ML estimates for possibly hypothetical materials (not first-principles results).

ML-r2SCAN shifted to the HSE06 gap run on NiCu2SiS4 (I-4, No. 82) finished: ideal solar cell efficiency for a 0.5 μm thick absorber with direct absorption only = 25.8 %
ML-r2SCAN run on NdScO2Te (P21/m), at 300 K finished: κ_lat (c axis) = 5.4 W/m·K
ML-r2SCAN run on Y2RuAu3Pt4 (P-4m2) finished: stiffness matrix element C11 = 216 GPa
ML-r2SCAN+rVV10 with HSE06 band edges run on In2Bi4S9 (P-3c1, No. 165), Mg on the In site (remark: further charges may be stable) finished: (0/-1) level's depth below the conduction band minimum = 1.23 eV
ML-r2SCAN run on RhMo2Ga2Nb2Y2 (Pnc2, No. 30) finished: σ_abs/V for a small spherical nanoparticle in water at λ = 700–1350 nm = 4.06 μm²/μm³
ML-r2SCAN run on Sc2SbMn (P4/mmm, No. 123) finished: DOS spin polarization at EF = -28 %
ML-r2SCAN run on Fe2Zn9Sr (Fd-3m, No. 227) finished: imaginary part of the dielectric constant due to interband transitions at 0.75 eV = 57
ML-r2SCAN+rVV10 run on Nb4N5(100) on cubic GeTe(100) finished: interface dipole = -0.93 eV
ML-r2SCAN run on Bi2CsF7(100) (C2/c, No. 15) finished: estimated band gap energy at the crystal face = 4.95 eV
ML-r2SCAN run on YMg4Mn3CuSi2 (Cccm) finished: Young's modulus E = 128 GPa
ML-r2SCAN run on Al12Cu7Ag2 (P-3, No. 147) finished: root-mean-square Fermi velocity = 7.86 ×10⁵ m/s
ML-r2SCAN run on Ni3Cu16Fe8P12 (I4/m, No. 87) finished: daylight transmittance of a 10 nm film = 25.3 %